Within ML-DFT-r2SCAN, Ta2MoC (space group P4/m) is found to have a compression modulus of 262 GPa.